A fitted model's guesses for materials that may not exist (not simulated directly)

ML-r2SCAN+rVV10 run on Mg1 Se4 Sn2 (No. 12), for T = 300 K finished: κ_L (isotopically pure) = 1.17 W m-1 K-1
ML-r²SCAN run on Ba2 O4 Pb1 (No. 139), for T = 300 K finished: κ_L (isotopically pure) = 2.91 W m-1 K-1
ML-r2SCAN+rVV10 run on ordered Cd₀.₈Hg₀.₂Se (No. 160), for T = 300 K finished: κ_L (isotopically pure) = 1.23 W m-1 K-1
ML-r2SCAN+rVV10 run on In3Ag3Te3SeS2 (P2), at 300 K finished: κ_L (isotopically pure) = 0.52 W m-1 K-1
ML-r²SCAN run on CaMgBe4CdHgO8 (P-1), at 300 K finished: κ_L (isotopically pure) = 4.4 W m-1 K-1
ML-r²SCAN run on In2 O4 Pb1 (No. 40), temperature: 300 finished: average lattice thermal conductivity κ_L at 300 K without isotope scattering (Boltzmann transport equation, r2SCAN) = 1.53 W m-1 K-1
ML-r2SCAN+U run on Mn2 O6 Ta1 Y1 (No. 146), for T = 300 K finished: κ_L (isotopically pure) = 4.3 W m-1 K-1
ML-r²SCAN run on Sc2GeO5 (Imm2), temperature: 300 finished: average lattice thermal conductivity κ_L at 300 K without isotope scattering (Boltzmann transport equation, r2SCAN) = 15.9 W m-1 K-1
ML-r²SCAN run on Ir1 O3 Sc1 (No. 62), for T = 300 K finished: κ_L (isotopically pure) = 6.0 W m-1 K-1
ML-r2SCAN+rVV10 run on Cd1 Li2 Se4 Si1 (No. 4) finished: average lattice thermal conductivity κ_L at 300 K without isotope scattering (Boltzmann transport equation, r2SCAN) = 2.85 W m-1 K-1
ML-r²SCAN run on Ga2 Te3 (No. 167) finished: average lattice thermal conductivity κ_L at 300 K without isotope scattering (Boltzmann transport equation, r2SCAN) = 1.04 W m-1 K-1
ML-r²SCAN run on Au3 B2 In3 O8 (No. 2) finished: average lattice thermal conductivity κ_L at 300 K without isotope scattering (Boltzmann transport equation, r2SCAN) = 3.6 W m-1 K-1
ML-r2SCAN+rVV10 run on Br2 Sn1 Sr3 (No. 12), temperature: 300 finished: average lattice thermal conductivity κ_L at 300 K without isotope scattering (Boltzmann transport equation, r2SCAN) = 0.64 W m-1 K-1
ML-r²SCAN run on Ca3HfZrO7 (Cmcm), temperature: 300 finished: average lattice thermal conductivity κ_L at 300 K without isotope scattering (Boltzmann transport equation, r2SCAN) = 3.9 W m-1 K-1
ML-r2SCAN+rVV10 run on RbGaSe2 (C2/c), at 300 K finished: κ_L (isotopically pure) = 1.08 W m-1 K-1
ML-r2SCAN+U run on O7 P2 Th2 (No. 2), for T = 300 K finished: κ_L (isotopically pure) = 2.39 W m-1 K-1
ML-r2SCAN+U run on MgNiSnO4 (Imma), at 300 K finished: κ_L (isotopically pure) = 28.5 W m-1 K-1
ML-r²SCAN run on Ba2 Nb1 O6 Y1 (No. 14) finished: average lattice thermal conductivity κ_L at 300 K without isotope scattering (Boltzmann transport equation, r2SCAN) = 2.04 W m-1 K-1
ML-r2SCAN+rVV10 run on S3 Sn1 Tm1 (No. 162) finished: average lattice thermal conductivity κ_L at 300 K without isotope scattering (Boltzmann transport equation, r2SCAN) = 4.2 W m-1 K-1
ML-r²SCAN run on ordered Ba₀.₅Sr₀.₅Y₂Se₂S₂ (No. 2), for T = 300 K finished: κ_L (isotopically pure) = 2.88 W m-1 K-1
ML-r2SCAN+rVV10 run on Ga1 In1 Se5 (No. 9) finished: average lattice thermal conductivity κ_L at 300 K without isotope scattering (Boltzmann transport equation, r2SCAN) = 1.30 W m-1 K-1
ML-r²SCAN run on Ca1 Ge2 P2 (No. 105) finished: average lattice thermal conductivity κ_L at 300 K without isotope scattering (Boltzmann transport equation, r2SCAN) = 2.30 W m-1 K-1
ML-r²SCAN run on As2 Mg3 Ra1 Sb2 (No. 98), temperature: 300 finished: average lattice thermal conductivity κ_L at 300 K without isotope scattering (Boltzmann transport equation, r2SCAN) = 1.71 W m-1 K-1
ML-r²SCAN run on CaCuO2 (P3121) finished: average lattice thermal conductivity κ_L at 300 K without isotope scattering (Boltzmann transport equation, r2SCAN) = 3.6 W m-1 K-1